Within ML-r²SCAN+rVV10, Sc3As2Sb (Pmmm) is found to have an imaginary part of the dielectric function at 633 nm of 14. ordered Mg2.5Zn0.5Pd2 (P4/mmm) was studied in ML-r²SCAN, where its imaginary part of the dielectric function at 633 nm equals 10. Within ML-r²SCAN+rVV10, La30As15S6N5O4 (C2/m) is found to have an imaginary part of the dielectric function at 633 nm of 3. La4Mn6CoCu18MoP15 (P-4m2) was studied in ML-r²SCAN, where its imaginary part of the dielectric function at 633 nm equals 20. Within ML-r²SCAN, Hf4MnRu3 (P4/mmm) is found to have an imaginary part of the dielectric function at 633 nm of 23. ordered Mn3Ga0.5Al0.5 (P4/mmm) was studied in ML-r²SCAN, where its imaginary part of the dielectric function at 633 nm equals 18. Within ML-r²SCAN, V3AuC2 (R-3m) is found to have an imaginary part of the dielectric function at 633 nm of 24. TaMnZn (Ama2) was studied in ML-r²SCAN, where its imaginary part of the dielectric function at 633 nm equals 27.